Estimates for ideal, clean interfaces

hexagonal GaN(10-10) covered by orthorhombic Cu3Ge(001) by surrogate r2SCAN+rVV10 (remark: this method failed a lab check: work of separation) -> separation work 1.64 J/m^2
cubic K2O(110) covered by B2 TiRe(100) by surrogate r2SCAN+rVV10 (remark: this method failed a lab check: work of separation) -> separation work 2.05 J/m^2
rock-salt MgO(100) covered by L12 VRh3(110) by surrogate r2SCAN+rVV10 (remark: this method failed a lab check: work of separation) -> separation work 1.23 J/m^2
SiO2(001) [P4_12_12] covered by tetragonal Sr4As2O(001) by surrogate r2SCAN+rVV10 -> separation work 2.94 J/m^2
cubic HfN(100) covered by hexagonal La(0001) by surrogate r2SCAN+rVV10 -> separation work 2.1 J/m^2
CuZn(110) on Al-ended V2AlC(0001) (211 MAX structure) by surrogate r2SCAN+rVV10 (remark: this method has passed no lab check, and failed one on pairs that react) -> ideal work of separation (W_sep) 2.89 J/m^2
tetragonal SrHCl(001) covered by monoclinic CuAl(11-2) by surrogate r2SCAN+rVV10 (remark: this method failed a lab check: work of separation) -> separation work 0.38 J/m^2
orthorhombic GeSe(100) covered by β-Ta2N(11-2-1) by surrogate r2SCAN+rVV10 (remark: this method failed a lab check: work of separation) -> separation work 2 J/m^2
P63/mmc WSe2(0001) on I-42m Cu2HgSiTe4(001) by surrogate r2SCAN+rVV10 -> separation work 0.28 J/m^2
cubic NaCl(100) covered by chalcopyrite CuAlTe2(001) by surrogate r2SCAN+rVV10 -> separation work 0.12 J/m^2
orthorhombic Sr2SnS4(100) covered by tetragonal NbPd3(101) by surrogate r2SCAN+rVV10 (remark: this method failed a lab check: work of separation) -> separation work 1.6 J/m^2
Pbcn V2C(110) on R32 Ni3S2(21-31) by surrogate r2SCAN+rVV10 -> separation work 4.13 J/m^2
film of Fe(110) on W-terminated W2B(001) by surrogate r2SCAN+rVV10 (remark: this method has passed no lab check, and failed one on pairs that react) -> ideal work of separation (W_sep) 5.65 J/m^2
C2/m Sr2Ru3O10(100) on Pm-3m NdCd(110) by surrogate r2SCAN+rVV10 -> separation work 3.92 J/m^2
tetragonal PdS(101) covered by hexagonal TaSi2(10-10) by surrogate r2SCAN+rVV10 (remark: this method failed a lab check: work of separation) -> separation work 2.83 J/m^2
cubic KBr(110) covered by B2 TiTc(110) by surrogate r2SCAN+rVV10 (remark: this method failed a lab check: work of separation) -> separation work 0.46 J/m^2
NaCl-type HoAs(100) covered by rhombohedral HgIn(10-14) by surrogate r2SCAN+rVV10 -> separation work 1.09 J/m^2
Fd-3m PrPt2(111) on P42/mnm SnO2(101) by surrogate r2SCAN+rVV10 (remark: this method failed a lab check: work of separation) -> separation work 3.67 J/m^2
half-Heusler LiZnP(110) covered by cubic RuAl(110) by surrogate r2SCAN+rVV10 (remark: this method failed a lab check: work of separation) -> separation work 2.49 J/m^2
rhombohedral KErTe2(10-14) covered by cubic Mg2Ge(110) by surrogate r2SCAN+rVV10 -> separation work 0.86 J/m^2
orthorhombic SrV2O6(100) covered by hexagonal LaGa2(0001) by surrogate r2SCAN+rVV10 (remark: this method failed a lab check: work of separation) -> separation work 2.12 J/m^2
half-Heusler NdPdBi(110) covered by monoclinic Nb2Se3(10-1) by surrogate r2SCAN+rVV10 (remark: this method failed a lab check: work of separation) -> separation work 1.02 J/m^2
cubic ScF3(110) covered by tetragonal Sr3Ti2O7(001) by surrogate r2SCAN+rVV10 -> separation work 0.96 J/m^2
Mg(0001) on WO3(010) (monoclinic tungsten trioxide structure) by surrogate r2SCAN+rVV10 (remark: this method failed a lab check: a work of adhesion's change between two substrates) -> ideal work of separation (W_sep) 1.92 J/m^2
cubic CsCl(110) covered by cubic LaB6(111) by surrogate r2SCAN+rVV10 (remark: this method failed a lab check: work of separation) -> separation work 0.4 J/m^2
orthorhombic KNbO3(010) covered by tetragonal SrHBr(001) by surrogate r2SCAN+rVV10 -> separation work 0.55 J/m^2
rhombohedral Ca2Pt3O8(0001) covered by hexagonal Ru(0001) by surrogate r2SCAN+rVV10 (remark: this method failed a lab check: work of separation) -> separation work 0.79 J/m^2
Pnma NaMgF3(001) on F-43m GaSb(110) by surrogate r2SCAN+rVV10 -> separation work 0.28 J/m^2
monoclinic Ga4GeO8(20-1) covered by cubic SrPd2(110) by surrogate r2SCAN+rVV10 (remark: this method failed a lab check: work of separation) -> separation work 1.44 J/m^2
rhombohedral RbSmO2(10-14) covered by AuCu3-type TmIn3(110) by surrogate r2SCAN+rVV10 (remark: this method failed a lab check: work of separation) -> separation work 0.89 J/m^2
tetragonal NbAs(101) covered by face-centered cubic Ag(111) by surrogate r2SCAN+rVV10 -> separation work 1.88 J/m^2
rhombohedral Tl2O(0001) covered by A15 Nb3Te(111) by surrogate r2SCAN+rVV10 (remark: this method failed a lab check: work of separation) -> separation work 1.34 J/m^2